Machine-learning estimates, not calculations

{"formula": "SrHg(100) (Pm-3m) on top of Pd3Sn(100) (Pm-3m)", "xc": "ML-r2SCAN+rVV10", "interface separation energy [J m-2]": 2.83}
{"formula": "R32 Ni3S2(21-31) on C2/m TiO(001)", "xc": "ML-r2SCAN+rVV10", "interface separation energy [J m-2]": 2.31}
{"formula": "Ti2AlC(0001) (P63/mmc) on top of LaZn(110) (Pm-3m)", "xc": "ML-r2SCAN+rVV10", "interface separation energy [J m-2]": 2.84}
{"formula": "Ti5Si4(001) (P41212) on top of BP(110) (F-43m)", "xc": "ML-r2SCAN+rVV10", "remark": "this method failed a lab check: work of separation", "interface separation energy [J m-2]": 2.36}
{"formula": "MnPt(110) (P4/mmm) on top of ZrW2(110) (Fd-3m)", "xc": "ML-r2SCAN+rVV10", "interface separation energy [J m-2]": 4.44}
{"formula": "Er(0001) (P63/mmc) on top of NbRu(111) (P4/mmm)", "xc": "ML-r2SCAN+rVV10", "interface separation energy [J m-2]": 4.15}
{"formula": "R-3m KLaTe2(10-14) on P42/mnm ZnSb2O6(100)", "xc": "ML-r2SCAN+rVV10", "interface separation energy [J m-2]": 1.1}
{"formula": "K2PdCl6(111) (Fm-3m) on top of HgF2(111) (Fm-3m)", "xc": "ML-r2SCAN+rVV10", "interface separation energy [J m-2]": 0.44}